Neural-network predictions for known or invented materials (not first-principles results)

* W3ReC4 (space group No. 187): ML-r2SCAN shear elastic modulus 249 GPa